Surrogate-model predictions

Crystal  System  Method  Migration barrier [eV]
wurtzite ZnO  diffusion of zinc-site phosphorus via zinc vacancies, 1+ charge state  ML-r2SCAN  2.6